Estimated by a model fitted to DFT

ML-estimated r²SCAN+rVV10 gives A15 W(100)/FeB(210) a work of separation of 4.7 J/m².
ML-estimated r²SCAN+rVV10 gives Sn(101)/CaO(100) (remark: this method failed a lab check: work of separation) a work of separation of 0.6 J/m².
ML-estimated r²SCAN+rVV10 gives Mo$_{2}$GaC(10-10)/NbRu(101) a work of separation of 3.6 J/m².
ML-estimated r²SCAN+rVV10 gives the LaAlO$_{3}$(10−10) (rhombohedral perovskite structure)/Li(110) interface (remark: this method failed a lab check: a work of adhesion's change between two substrates) a work of separation of 1.2 J/m².